Estimates, from a fitted model

Columns: ML-estimated total thermal conductivity [W/(cm K)]; ML-estimated volume per atom [Å³]; ML-estimated highest Γ-point phonon frequency [cm-1]; ML-estimated hardness H [gigapascals]
P4/mmm Mg4SiSn: 0.0414, 23.5, 270, 4.02
Tl2GeSe3: 0.00407, 29.0, 280, 0.72
InMnRbTe3: 0.0079, 36.2, 210, 1.08
C2/c PdCl4: 0.0319, 24.3, 430, 1.18
Ag2VO6As: 0.0117, 12.88, 950, 3.37
LiY0.12Sm0.88F4: 0.0340, 12.32, 480, 2.63
P21/m TaCrTe3: 0.0135, 24.9, 260, 2.39
Sr2.016Ca0.864Cu0.09Mn0.03Al2Ge3O12: 0.0287, 12.34, 930, 9.5
Sc2WO4(AsO3)2: 0.0306, 12.29, 930, 6.6
Ba0.17Sr0.83TiO3: 0.052, 12.08, 650, 8.4
Fm-3m Mg2Ge0.1Si0.9: 0.0465, 21.4, 290, 5.3
PCd: 0.0234, 21.5, 340, 2.93
AlInO3: 0.137, 10.66, 730, 12.3
V3Mg3Sm4RbO17: 0.0246, 13.41, 870, 8.2
Rb3Bi2I6Cl3: 0.00236, 40.8, 220, 0.52
P4/mmm Gd2HoBrO4: 0.0253, 17.06, 600, 4.59